Estimated by a model fitted to DFT

| Crystal | Space group | System | Functional | Result |
|---|---|---|---|---|
| HfZrO4 | Pc | Ti at a site normally held by Zr as a nearest neighbour of substitutional Y on the Hf site, an ordered alloy | estimated HSE06 | neutral binding energy 0.26 eV |
| polar orthorhombic HfO2 | - | V_O-Ni_i complex | ML-estimated HSE06 | energy released by the reaction v_O(+2) + Ni_i(+1) → v_O–Ni_i(+3) 0.2 eV |